Estimated by a model fitted to DFT

Formula; Method; Remark; Work of separation [J/m²]
I4/mmm Sr₄As₂O(101) covered by P6₃/mmc TaS₂(0001); surrogate r2SCAN+rVV10; this method failed a lab check: work of separation; 1.09
Pnma HfSi(210) on Cmcm ScSi(111); surrogate r2SCAN+rVV10; -; 2.61
P6/mmm AlB₂(101̄2) covered by Pm3̄m TiRe(100); surrogate r2SCAN+rVV10; -; 6.26
R3̄c AlF₃(0001) covered by Pm3̄m HoRh(111); surrogate r2SCAN+rVV10; this method failed a lab check: work of separation; 1.73
R3̄m CsICl₂(101̄1) covered by Imma Zn₂SnO₄(010) [spinel (110)]; surrogate r2SCAN+rVV10; -; 1
P4₂/mnm ZnSb₂O₆(100) covered by Fm3̄m BaS(100); surrogate r2SCAN+rVV10; -; 0.97
I4̄ ZnGa₂S₄(100) covered by Pm3̄m TbHg(100); surrogate r2SCAN+rVV10; this method failed a lab check: work of separation; 2.83
Pnma Cr3C(010) on R-3m PdCoO2(01-12); surrogate r2SCAN+rVV10; -; 4.27
P6₃/mmc Re(101̄0) covered by P4₂/mnm Ti₂N(210); surrogate r2SCAN+rVV10; -; 4.99
Fm-3m ErAs(100) on Fm-3m Na2S(111); surrogate r2SCAN+rVV10; this method failed a lab check: work of separation; 0.49
F4̄3m InP(110) covered by I4/mmm In(110); surrogate r2SCAN+rVV10; this method failed a lab check: work of separation; 0.9
F4̄3m InP(100) covered by Pm3̄m BaNbO₃(100); surrogate r2SCAN+rVV10; this method failed a lab check: work of separation; 1.61
R3̄m Bi₂Te₃(0001) covered by Im3̄m Cr(100); surrogate r2SCAN+rVV10; this method failed a lab check: work of separation; 1.56
P6₃/mmc Hf₃Al₃C₅(0001) covered by C2/m Ni₃Sn₄(001); surrogate r2SCAN+rVV10; -; 2.49
Be(0001)/CdF₂(111); surrogate r2SCAN+rVV10; this method failed a lab check: a work of adhesion's change between two substrates; 0.8
C2/m Ni3Sn4(100) on I4/mcm Ta2Ni(101); surrogate r2SCAN+rVV10; -; 4